Machine-learning estimates for materials that may not exist

* cubic potassium bromide (100) covered by rock-salt lithium fluoride (100): ML-r2SCAN+rVV10 (remark: this method failed a lab check) work of separation (WoS) 0.18 J/m^2
* hexagonal cobalt(0001) covered by rhombohedral RbDyO2(0001): ML-r2SCAN+rVV10 (remark: this method failed a lab check) work of separation (WoS) 0.50 J/m^2
* orthorhombic bismuth oxysulfide (110) covered by cubic silver chloride (100), lattice match 2: ML-r2SCAN+rVV10 (remark: this method failed a lab check) work of separation (WoS) 0.57 J/m^2
* monoclinic lithium orthotantalate (001) covered by cubic cobalt aluminate (100): ML-r2SCAN+rVV10 (remark: this method failed a lab check) work of separation (WoS) 1.75 J/m^2
* rhombohedral LaCuO2(01-12) covered by cubic zirconium dodecaboride (100), lattice match 2: ML-r2SCAN+rVV10 (remark: this method failed a lab check) work of separation (WoS) 1.79 J/m^2
* hexagonal Ti2GaC(0001) covered by tetragonal NbPd3(001): ML-r2SCAN+rVV10 (remark: this method failed a lab check) work of separation (WoS) 4.93 J/m^2
* tetragonal tin dioxide (100) covered by cubic titanium carbide (100), lattice match 2: ML-r2SCAN+rVV10 (remark: this method failed a lab check) work of separation (WoS) 1.34 J/m^2
* Pbca ZnSb(100) on F-43m AlSb(110): ML-r2SCAN+rVV10 (remark: this method failed a lab check) work of separation (WoS) 0.90 J/m^2